All results below come from a machine-learned surrogate that estimates what the named method would give; none is a calculation or measurement. Some random noise has been added.

For the pair binding strength (energy by which the neutral pair lies below its separate neutral constituents) of O at an interstitial site with one vanadium atom in an interstitial position as its nearest neighbour in Si3N4 (P63/m), surrogate HSE06 yields 6.05 eV.
The surrogate HSE06 prediction for the binding energy of a single As vacancy and Zr on the B sublattice on neighbouring sites in BAs (F-43m) (remark: all defects neutral) is 4.0 eV.
According to surrogate HSE06, the neutral complex binding energy for zinc-blende ZnSe with the Bi_Se substitutional defect sitting right next to one H atom in an interstitial position equals 2.7 eV.
Our surrogate HSE06 estimate of the binding energy (drop in energy from two distant neutral defects to one neutral pair) for substitutional C on the Hf site adjacent to an extra C atom between lattice sites in polar orthorhombic HfO2 is about 3.2 eV.
[surrogate HSE06] The binding energy for S at a site normally held by N and an extra Ta atom between lattice sites side by side in wurtzite GaN (remark: all defects neutral) is 0.40 eV.
What does surrogate HSE06 give for the defect-pair binding energy (all species neutral, positive for attraction) of the 1NN complex of a single N interstitial with one Hf atom in an interstitial position in SiC (P63mc)? 3.5 eV.
The short answer is that the surrogate HSE06 pair binding energy (energy of the isolated neutral defects minus that of the neutral pair) for the nearest-neighbour configuration of the Br-on-O substitution and Sb on the O sublattice in Hf0.5Zr0.5O2 in hafnia's polar orthorhombic form, with Hf and Zr in alternate (001) planes is 2.5 eV.
The pair binding energy (energy of the isolated neutral defects minus that of the neutral pair) that surrogate HSE06 assigns to the Ta adatom and the Ta adatom side by side in monolayer MoSe2 is about 2.67 eV.
When the 1NN complex of the Hf_i defect with Mn at an interstitial site in SrTiO3 (I4/mcm) is treated with surrogate HSE06, the binding energy (neutral pair relative to its separate neutral parts, positive if bound) is 0.80 eV.
Method: surrogate HSE06; property: pair dissociation energy (energy needed to split the neutral pair into isolated neutral defects); structure: Pd at a site normally held by Sn with the Li_i defect as its nearest neighbour in litharge-type SnO; value: 2.2 eV.
With surrogate HSE06, the pair binding energy (neutral charge states, negative if unbound) for S at an interstitial site as a nearest neighbour of a single Cl atom replacing O in Cu2O (Pn-3m) is about 2.3 eV.
Note that the surrogate HSE06 neutral-pair binding energy (positive when the pair is more stable than its separate neutral parts) for Br at a site normally held by Se directly beside interstitial Zn in zinc-blende ZnSe is 0.3 eV.
